Estimated by a model fitted to DFT

P42/nmc ZrO2(100) on Fd-3m Lu2Sn2O7(110) by ML-predicted r2SCAN+rVV10 → work of separation W_sep 1.99 J/m2
BaTe (100) (Fm-3m)/Rb2O (110) (Fm-3m) interface by ML-predicted r2SCAN+rVV10 → work of separation W_sep 0.59 J/m2
V (100) (Im-3m)/VIr3 (110) (Pm-3m) interface by ML-predicted r2SCAN+rVV10 → work of separation W_sep 6.15 J/m2
Ag (111) (Fm-3m)/RbLuO2 (10-14) (R-3m) interface by ML-predicted r2SCAN+rVV10 (remark: this method failed a lab check: work of separation) → work of separation W_sep 0.61 J/m2
Au (111)/rock salt-structured CaO (001) interface by ML-predicted r2SCAN+rVV10 (remark: this method failed a lab check: a work of adhesion's change between two substrates) → work of separation W_sep 0.83 J/m2
NbSb2 (001) (C2/m)/MnBi (10-10) (P63/mmc) interface by ML-predicted r2SCAN+rVV10 → work of separation W_sep 1.59 J/m2
V5Si3 (110) (I4/mcm)/SrNiF6 (10-10) (R-3m) interface by ML-predicted r2SCAN+rVV10 (remark: this method failed a lab check: work of separation) → work of separation W_sep 4.01 J/m2
Sr2In2O5 (100) (Ima2)/CrN (100) (Fm-3m) interface by ML-predicted r2SCAN+rVV10 → work of separation W_sep 1.95 J/m2